Learned estimates of DFT results for real and hypothetical materials:

## NiIr<sub>14</sub>(110) surface (P4<sub>2</sub>/mnm, tetragonal)
ML-DFT (r2SCAN) results
surface energy: 2.8 J/m²

## amorphous Si<sub>0.58</sub>Ti<sub>0.2</sub>B<sub>0.15</sub>Sr<sub>0.07</sub>O<sub>1.09</sub>N<sub>0.51</sub>
ML-DFT (r2SCAN) results
remark: a learned potential made the glass
static dielectric constant: 8

## interface between WIr<sub>3</sub> and GaN(000-1)
ML-DFT (r2SCAN) results
interface energy: 2.0 J/m²

## Al2GeO5 (Cmcm), (021) surface
ML-DFT (r2SCAN) results
ionization potential: 7.4 eV

## Sr<sub>2</sub>ZnSn<sub>3</sub> (Cm, monoclinic)
ML-DFT (r2SCAN) results
plasma frequency: 2.0 eV

## La3AgGeSe7 (P63), (10-10) face
ML-RPBE results
adsorption energy of H by RPBE: 0.6 eV

## Zr3RhC (Cmcm), (001) surface
ML-DFT (r2SCAN) results
surface energy: 2.0 J/m²

## Nb<sub>3</sub>AsPb<sub>6</sub>S<sub>6</sub> (P4/m, tetragonal)
ML-hybrid DFT (HSE06) results
estimated band gap: 0.0 eV

## Ta<sub>3</sub>Ga/HfO<sub>2</sub> stack
ML-DFT (r2SCAN) results
remark: a learned potential made the glass; this method failed a lab check
effective work function: 3.8 eV

## Mg<sub>2</sub>GeO<sub>4</sub> (Fd-3m, cubic), chlorine at the oxygen position
ML-hybrid DFT (HSE06) results
remark: further charges may be stable
transition level above valence band (+1/0): 4.4 eV

## interface between NbB<sub>2</sub> and O-terminated diamond(100)
ML-r²SCAN with HSE06 band edges results
remark: this method failed a lab check
electron barrier: 3.7 eV

## Td-WTe<sub>2</sub>–single-layer phosphorene interface
ML-r²SCAN+rVV10 with HSE06 band edges results
remark: this method failed a lab check
electron barrier: 0.9 eV

## MgZnTe<sub>2</sub> (I-42d, tetragonal)
ML-r²SCAN+rVV10 results
remark: without LO-TO splitting
top optical phonon: 263 cm⁻¹

## Al2BaCl8 (C2/c), at 300 K
ML-r²SCAN+U+rVV10 results
isotopically pure lattice thermal conductivity: 0.5 W/(m K)

## BiAsO4 (P21/c), N on O's site
ML-r²SCAN with HSE06 band edges results
remark: further charges may be stable
transition level above valence band (0/-1): 1.6 eV

## interface between Pd<sub>5</sub>In<sub>3</sub> and AlSb(001)
ML-DFT (r2SCAN) results
interface energy: 0.3 J/m²